Rough figures, taken from calculations and perturbed at random.

The table lists the approximate PBE0 binding energy (positive if they attract) (F_O(+1) + Ti_Hf(-2) → F_O–Ti_Hf(-1)) for the F–Ti complex (F_{O}–Ti_{Hf}) in HfO2 (Pca21, #29) as 0.97 eV.
Method: approximate PBE0; property: binding energy (positive if they attract) (S_O(+4) + F_i(-1) → S_O–F_i(+3)); structure: the S–F complex (S_{O}–F_{i}) in monoclinic HfO2 (remark: S_O–F_i(+3) can rearrange into a lower defect; S_O–F_i can rearrange into a lower defect; the host may rearrange around S_O–F_i(+3); F_i can rearrange into a lower defect); value: about 2.06 eV.
Turning to a boron–nitrogen divacancy (V_{B}–V_{N}) in h-BN (remark: the host may rearrange around v_B–v_N(+1); v_B can rearrange into a lower defect), the approximate DFT (r2SCAN) binding energy (positive if they attract) (v_B(0) + v_N(+1) → v_B–v_N(+1)) amounts to 3.37 eV.
The approximate DFT (r2SCAN) data give the binding energy (positive if they attract) (N_O(0) + Y_Zr(-1) → N_O–Y_Zr(-1)) for the N–Y complex (N_{O}–Y_{Zr}) in zircon (ZrSiO4) as -0.4 eV.
For Zn on Al's site next to a vacancy of Al in wurtzite AlN (P63mc) (remark: Zn_Al–v_Al can rearrange into a lower defect; v_Al can rearrange into a lower defect), approximate PBE0 gives the binding energy (positive if they attract) (Zn_Al(-1) + v_Al(-2) → Zn_Al–v_Al(-3)) as about -0.61 eV.
The binding energy (positive if they attract) (Hf_Si(0) + v_O(-1) → Hf_Si–v_O(-1)) for the Hf–vacancy complex (Hf_{Si}–V_{O}) in quartz (SiO2) (P3221, #154), according to approximate DFT (r2SCAN), is about 0.56 eV.
For the N–Na complex (N_{O}–Na_{i}) in α-quartz SiO2 (P3221, #154), approximate DFT (r2SCAN) gives the binding energy (positive if they attract) (N_O(0) + Na_i(+1) → N_O–Na_i(+1)) as 0.0 eV.
In approximate hybrid DFT (HSE06), the binding energy (positive if they attract) (v_Ga(0) + H_i(+1) → v_Ga–H_i(+1)) associated with a vacancy of Ga next to interstitial H in InGaZnO4 (P2/m, an ordered alloy) (remark: the host may rearrange around v_Ga–H_i(+1); the host may rearrange around v_Ga(0); v_Ga can rearrange into a lower defect) is about 1.8 eV.
The short answer is that the approximate hybrid DFT (HSE06) binding energy (positive if they attract) (Fermi level at the valence band's top) for the Mn–O complex (Mn_{Ga}–O_{N}) in wurtzite GaN is about -0.90 eV.
For the Sn–vacancy complex (Sn_{Ga}–V_{Ga}) in monoclinic Ga2O3 (remark: Sn_Ga–v_Ga can rearrange into a lower defect; v_Ga can rearrange into a lower defect), the binding energy (positive if they attract) (Sn_Ga(+1) + v_Ga(-1) → Sn_Ga–v_Ga(0)) at the approximate hybrid DFT (HSE06) level of theory is about 0.77 eV.
With exchange and correlation described by approximate hybrid DFT (HSE06), the binding energy (positive if they attract) (Mn_Ga(0) + N_i(+1) → Mn_Ga–N_i(+1)) for the Mn–N complex (Mn_{Ga}–N_{i}) in wurtzite GaN is about 1.06 eV.
The binding energy (positive if they attract) (Al_C(0) + Be_C(+1) → Al_C–Be_C(+1)) that approximate DFT (r2SCAN) assigns to the Al–Be complex (Al_{C}–Be_{C}) in cubic diamond (C) is 4.69 eV.
Next is the S–N complex (S_{N}–N_{i}) in w-AlN, where approximate hybrid DFT (HSE06) puts the binding energy (positive if they attract) (Fermi level at mid-gap) at about 0.5 eV.
For reference, the approximate DFT (r2SCAN) binding energy (positive if they attract) (C_O(0) + N_O(0) → C_O–N_O(0)) for the C–N complex (C_{O}–N_{O}) in corundum (Al2O3) is about 2.03 eV.
At the approximate DFT (r2SCAN) level, the binding energy (positive if they attract) (Al_Ga(0) + O_i(-2) → Al_Ga–O_i(-2)) for the Al–O complex (Al_{Ga}–O_{i}) in ZnGaInO4 (P2/m, #10, atomically ordered alloy) is about 0.16 eV.
The approximate hybrid DFT (HSE06) value of the binding energy (positive if they attract) (Al_Ge(-1) + S_Ge(0) → Al_Ge–S_Ge(-1)) for the Al–S complex (Al_{Ge}–S_{Ge}) in diamond-cubic Ge (Fd-3m, #227) is 0.6 eV.
Turning to the B–Si complex (B_{Si}–Si_{Hf}) in zircon-type HfSiO4, the approximate hybrid DFT (HSE06) binding energy (positive if they attract) (B_Si(-1) + Si_Hf(0) → B_Si–Si_Hf(-1)) amounts to 0.8 eV.
